Learned estimates of DFT results for known or invented materials (not calculations)

Calculations on the (11-1) face of Cd2CaO3 [C2/m, no. 12] with ML-r2SCAN yield a surface energy γ of 0.98 J/m2.
With ML-r2SCAN, we obtain for the (110) face of Pd2Zr2MgLi [P4mm, no. 99] a surface energy γ of 1.35 J/m2.
With ML-r2SCAN, we obtain for the (114) face of ZnPd2Ca2 [Immm, no. 71] a surface energy γ of 0.92 J/m2.
Calculations on the (130) surface of Sr9Zn6InAg11 [Cmcm] with ML-r2SCAN yield a surface energy γ of 0.67 J/m2.
With ML-r2SCAN+rVV10, we obtain for the (10-1) face of TaTe2 [C2/m, no. 12] a surface energy γ of 0.28 J/m2.
Calculations on the (010) surface of Sc4Bi [P21/m] with ML-r2SCAN yield a surface energy γ of 1.01 J/m2.
Calculations on the (101) face of tetragonal BaCN2 with ML-r2SCAN yield a surface energy γ of 0.53 J/m2.
Calculations on the (101) face of SnMo2 [I4/mcm, no. 140] with ML-r2SCAN yield a surface energy γ of 1.47 J/m2.
Calculations on the (100) face of Ta2MnTe6 [C2/m, no. 12] with ML-r2SCAN yield a surface energy γ of 0.09 J/m2.
With ML-r2SCAN+rVV10, we obtain for the (021) face of AuNd2AlSe4 [Cmcm, no. 63] a surface energy γ of 0.59 J/m2.
With ML-r2SCAN, we obtain for the (12-35) face of Re13Ce8B12 [R-3m, no. 166] a surface energy γ of 2.18 J/m2.
With ML-r2SCAN, we obtain for the (211) face of RhCu10Sc2 [P2/m, no. 10] a surface energy γ of 1.68 J/m2.
With ML-r2SCAN, we obtain for the (001) face of PdNiAs6 [C2/m, no. 12] a surface energy γ of 0.64 J/m2.
With ML-r2SCAN+rVV10, we obtain for the (210) surface of Al4Sb3As [P-43m] a surface energy γ of 1.02 J/m2.
Calculations on the (201) face of Nb2SrKO6 [P4/mmm, no. 123] with ML-r2SCAN yield a surface energy γ of 1.25 J/m2.
With ML-r2SCAN, we obtain for the (10-10) face of Ge5C2N4 [P63cm, no. 185] a surface energy γ of 1.89 J/m2.
Calculations on the (01-11) face of Nd2TeSe2 [P-3m1, no. 164] with ML-r2SCAN yield a surface energy γ of 0.37 J/m2.
Calculations on the (010) face of In3SiPd16 [Cmmm, no. 65] with ML-r2SCAN yield a surface energy γ of 1.43 J/m2.
Calculations on the (012) face of NaRbSb2Se4 [P1, no. 1] with ML-r2SCAN+rVV10 yield a surface energy γ of 0.27 J/m2.
With ML-r2SCAN+rVV10, we obtain for the (100) face of Sr4SiAs4 [P42/nmc, no. 137] a surface energy γ of 0.69 J/m2.
With ML-r2SCAN, we obtain for the (100) face of Rh2AcSi2 [P21/c, no. 14] a surface energy γ of 1.32 J/m2.
With ML-r2SCAN, we obtain for the (001) face of InBr3 [C2/m, no. 12] a surface energy γ of 0.03 J/m2.
Calculations on the (112) surface of TaIn2BiMoPt5 [I-4m2] with ML-r2SCAN yield a surface energy γ of 1.26 J/m2.
Calculations on the (110) surface of Sc3Ir5 [Amm2] with ML-r2SCAN yield a surface energy γ of 2.11 J/m2.